Machine-learning estimates, not calculations

wurtzite GaN, extra N atom between lattice sites next to the F-on-N substitution by ML-predicted HSE06 (remark: shallow levels aren't counted) => ε(+1/-1) referenced to the valence band edge 3.08 eV
α-quartz SiO2 (space group P3221), 1NN complex of the Na_i defect with one O atom in an interstitial position by ML-HSE06 (remark: shallow levels aren't counted) => ε(0/-1) − E_V 3.26 eV
diamond cubic Si (space group Fd-3m), nearest-neighbour pair of Pd on the Si sublattice and a single Te atom replacing Si by estimated HSE06 => pair binding energy at total charge +1 1.34 eV
2H-AlN, Be atom occupying an Al site next to Fe in place of one Al atom by ML-estimated HSE06 (remark: shallow levels aren't counted) => E_C − ε(0/-1) 4.41 eV
θ-Al2O3, complex of a Ga atom occupying an Al site and substitutional N on the O sublattice by surrogate HSE06 (remark: shallow levels aren't counted) => energy of the +3/+1 transition above the valence band top 0.42 eV
CaF2, mobile interstitial As carrying total charge -1, fluorite-type by ML-HSE06 => migration barrier 0.62 eV
A-La2O3, B replacing a La atom next to N in place of one O atom by ML-predicted HSE06 => binding energy (positive if they attract) (between neutral defects) 0.45 eV
monoclinic HfO2, one P atom in place of a host O atom and one F atom in an interstitial position side by side by surrogate HSE06 => binding energy (positive if they attract) (P_O(+1) + F_i(-1) → P_O–F_i(0)) 1.77 eV
β-Si3N4 (space group P63/m), nearest-neighbor pair of Sc replacing a Si atom and Be in place of one Si atom by ML-predicted HSE06 (remark: shallow levels aren't counted) => charge transition level (-2/-3) below the conduction band minimum 3.22 eV
diamond-cubic Ge (space group Fd-3m), one In atom in place of a host Ge atom paired with one C atom in an interstitial position at nearest-neighbour distance by ML-HSE06 => binding energy for E_F pinned at the valence band's top 0.76 eV
Ga2O3 (space group C2/m), Cu_Ga-V_Ga pair in the -4 charge state, β-phase by surrogate HSE06 => diffusion barrier 1.98 eV
4H-SiC (space group P63mc), Ag_Si-Mg_Si complex by ML-estimated HSE06 => neutral binding energy 0.4 eV
cubic Y2O3 (space group Ia-3), zinc in place of one yttrium atom beside calcium substituting for yttrium by ML-HSE06 => binding energy (attraction positive) for Ca_Y(0) + Zn_Y(+1) → Ca_Y–Zn_Y(+1) 0.86 eV
crystalline InGaZnO4, with Ga and Zn ordered in rows, substitutional S on the O site and the V_Zn defect side by side by estimated HSE06 => association energy for S_O(0) + v_Zn(0) → S_O–v_Zn(0) 2.92 eV
bulk hexagonal BN, complex of B on the N sublattice and one Ti atom in place of a host B atom at nearest-neighbour separation by surrogate HSE06 (remark: shallow levels aren't counted) => transition level above valence band (+1/0) 1.94 eV
tungstenite (WS2) (space group P63/mmc), fluorine replacing a sulfur atom next to a Ni_i interstitial by surrogate HSE06 (remark: shallow levels aren't counted) => distance of the +1/0 level below the conduction band 0.98 eV
SnO (space group P4/nmm), interstitial S diffusion, tetragonal, charge +2 by estimated r2SCAN => migration barrier 1.11 eV
sphalerite ZnSe, C on Se's site next to P on Zn's site by ML-HSE06 => pair binding energy at total charge 0 1.26 eV
ZrO2, vacancy-assisted C on O sites (with V_O) with charge -2, monoclinic by ML-predicted r2SCAN => migration energy 3 eV
rutile SnO2 (space group P42/mnm), complex of an As atom occupying a Sn site and Re in place of one Sn atom by surrogate HSE06 => pair binding energy for a Fermi level at the valence band's top -0.73 eV
Si2N2O (space group Cmc21), complex of boron replacing a silicon atom and tin replacing a silicon atom by surrogate HSE06 => binding energy (positive if they attract) (B_Si(-1) + Sn_Si(0) → B_Si–Sn_Si(-1)) 0.32 eV
cubic Sc2O3, Sc_i defect paired with Sb substituting for Sc at nearest-neighbour distance by ML-HSE06 => binding energy with the Fermi level at the conduction band's bottom 1.98 eV
bulk 2H-MoS2, W_i^0 by ML-r2SCAN => diffusion barrier 1.5 eV
bixbyite In2O3, C interstitial and substitutional Al on the In site side by side by estimated HSE06 (remark: shallow levels aren't counted) => thermodynamic charge transition level (+4/+2) from the valence band 1.83 eV
Hf0.5Zr0.5O2 in hafnia's polar orthorhombic form, with Hf and Zr in alternate (001) planes, Ca on Zr's site next to F on O's site by estimated HSE06 => equilibrium binding energy at mid-gap 0.75 eV
C (space group Fd-3m), Cu at an interstitial site in the first coordination shell of one H atom in an interstitial position by ML-predicted HSE06 (remark: shallow levels aren't counted) => (+1/0) level measured from the valence band maximum 1.55 eV
antiferrodistortive SrTiO3, oxygen vacancy beside beryllium at a strontium site by ML-estimated HSE06 => E_B (neutral) 0.3 eV